BaO2C14 (space group Cmm2) / ML-r2SCAN, quasi-harmonic to first order / average linear CTE at 300 K (r2SCAN) 4.3 ppm/K
Zn2FeAl3O8 (space group R-3m), (01-12) surface, from the bulk band edges / ML-r2SCAN+U / valence band maximum below the vacuum level 6.63 eV
AgGaPo2(11-20) (space group P3m1) / ML-r2SCAN / DFT-r2SCAN OOH adsorption energy 3.79 eV
La9InGe3S21 (space group R3), V_In⁰ center, in the indium-rich limit / ML-r2SCAN / E_form 4.47 eV
1L-PtS2 contacted by MoSi2(110) / ML-r2SCAN+rVV10 / unrelaxed work of separation W_sep 1.28 J/m2
a-Ge–Sb–Te (3 at.% Ge, 26 at.% Sb and 71 at.% Te) / ML-r2SCAN with HSE06's shift (remark: a learned potential made the glass; this method failed a lab check) / predicted Tauc bandgap Eg 0.55 eV
junction between In0.3125Ga0.6875Sb and In0.0625Al0.4375Ga0.5As0.25Sb0.75, pseudomorphic on In0.125Al0.875Sb(001) / ML-HSE06 with spin–orbit coupling (remark: this method failed a lab check) / Ec(In0.0625Al0.4375Ga0.5As0.25Sb0.75) - Ec(In0.3125Ga0.6875Sb) 0.25 eV
NdCoZn4 (space group P-6m2) / ML-r2SCAN / r2SCAN plasma frequency 2.71 eV